Estimated by a model fitted to DFT

{"formula": "I4/mmm WSi2(001) on P42/mmc PtS(101)", "xc": "ML-predicted r²SCAN+rVV10", "remark": "this method failed a lab check: work of separation", "ideal work of separation [J/m2]": 2.23}
{"formula": "Pm-3m VIr3(100) on P6/mmm NbB2(0001)", "xc": "ML-predicted r²SCAN+rVV10", "ideal work of separation [J/m2]": 6.7}
{"formula": "Ni₃S₂(011̄2)/PrCd(100) interface", "xc": "ML-predicted r²SCAN+rVV10", "ideal work of separation [J/m2]": 3.41}
{"formula": "FeCo(110)/CrB₄(001) interface", "xc": "ML-predicted r²SCAN+rVV10", "ideal work of separation [J/m2]": 4.88}
{"formula": "TiRe(110)/Cu(111) interface", "xc": "ML-predicted r²SCAN+rVV10", "ideal work of separation [J/m2]": 4.23}
{"formula": "Ti₅Si₃(101̄1)/K₂Se(110) interface", "xc": "ML-predicted r²SCAN+rVV10", "remark": "this method failed a lab check: work of separation", "ideal work of separation [J/m2]": 1.11}
{"formula": "Fm-3m GeTe(100) on Pa-3 MgSe2(100)", "xc": "ML-predicted r²SCAN+rVV10", "ideal work of separation [J/m2]": 0.36}
{"formula": "Fe(110)/KDyS₂(101̄4) interface", "xc": "ML-predicted r²SCAN+rVV10", "remark": "this method failed a lab check: work of separation", "ideal work of separation [J/m2]": 1.6}
{"formula": "WSi₂(001)/TaS₂(0001) interface", "xc": "ML-predicted r²SCAN+rVV10", "ideal work of separation [J/m2]": 1.26}
{"formula": "ThIr₅(101̄0)/Na(110) interface", "xc": "ML-predicted r²SCAN+rVV10", "ideal work of separation [J/m2]": 2.09}
{"formula": "SrPd₂(100)/LiF(100) interface", "xc": "ML-predicted r²SCAN+rVV10", "remark": "this method failed a lab check: work of separation", "ideal work of separation [J/m2]": 0.54}
{"formula": "CuPd(110) on Al2O3(11−20) (corundum structure)", "xc": "ML-predicted r²SCAN+rVV10", "remark": "this method failed a lab check: a work of adhesion's change between two substrates", "ideal work of separation [J/m2]": 1.35}